Learned estimates of DFT results for real and hypothetical materials

[ML-r²SCAN] Na4HfCr4O16 in C2/c (remark: without LO-TO splitting): highest phonon wavenumber at q = 0 (without LO–TO splitting) = 1020 cm^-1
[ML-HSE] RbNa3La2O5 in Cmcm (remark: without LO-TO splitting): highest phonon wavenumber at q = 0 (without LO–TO splitting) = 537 cm^-1
[ML-r²SCAN] SmVO4 in I41/amd (remark: without LO-TO splitting): highest phonon wavenumber at q = 0 (without LO–TO splitting) = 907 cm^-1
[ML-r²SCAN+U] BaMnSnCl6 in P3 (remark: without LO-TO splitting): highest phonon wavenumber at q = 0 (without LO–TO splitting) = 258 cm^-1
[ML-r²SCAN+U] SnV6O12 in P-1 (remark: without LO-TO splitting): highest phonon wavenumber at q = 0 (without LO–TO splitting) = 716 cm^-1
[ML-r²SCAN+U] BaPdRhO6 in P312 (remark: without LO-TO splitting): highest phonon wavenumber at q = 0 (without LO–TO splitting) = 646 cm^-1
[ML-r²SCANh] ZrHfO4 in Cmmm (remark: without LO-TO splitting): highest phonon wavenumber at q = 0 (without LO–TO splitting) = 786 cm^-1
[ML-r²SCAN] KNa2Y3Ir3O12 in Fmm2 (remark: without LO-TO splitting): highest phonon wavenumber at q = 0 (without LO–TO splitting) = 699 cm^-1
[ML-PBE0] HfAlGa3NiO9 in Cm (remark: without LO-TO splitting): highest phonon wavenumber at q = 0 (without LO–TO splitting) = 804 cm^-1
[ML-r²SCAN+rVV10] YScBi2Te6 in P-1 (remark: without LO-TO splitting): highest phonon wavenumber at q = 0 (without LO–TO splitting) = 207 cm^-1
[ML-r²SCANh] CsBeB3O6 in Cm (remark: without LO-TO splitting): highest phonon wavenumber at q = 0 (without LO–TO splitting) = 1532 cm^-1
[ML-r²SCAN] MgZn3S4 in P-4m2 (remark: without LO-TO splitting): highest phonon wavenumber at q = 0 (without LO–TO splitting) = 375 cm^-1
[ML-r²SCAN] Y3Rh8Al19 in P63/mmc (remark: without LO-TO splitting): highest phonon wavenumber at q = 0 (without LO–TO splitting) = 419 cm^-1
[ML-r²SCAN] Si2PH9C4N2O5 in P-1 (remark: without LO-TO splitting): highest phonon wavenumber at q = 0 (without LO–TO splitting) = 3355 cm^-1
[ML-r²SCAN+U] inverse trirutile Cr2TeO6 (remark: without LO-TO splitting): highest phonon wavenumber at q = 0 (without LO–TO splitting) = 798 cm^-1
[ML-r²SCANh] ZnAlON in P21/c (remark: without LO-TO splitting): highest phonon wavenumber at q = 0 (without LO–TO splitting) = 838 cm^-1